Surrogate-model predictions

Within estimated r2SCAN+rVV10, the HfIr₃(100) (Pm3̄m)/Al₄C₃(0001) (R3̄m) interface (remark: this method failed a lab check: work of separation) is found to have a W_sep of 3.3 J/m².
Within estimated r2SCAN+rVV10, the PrPt₂(110) (Fd3̄m)/YZn(100) (Pm3̄m) interface is found to have a W_sep of 3.5 J/m².